| Formula | Symmetry | Theory | Energy of formation [eV/atom] |
|---|---|---|---|
| YAlZn | Pnma, no. 62 | ML-r2SCAN | -0.51 |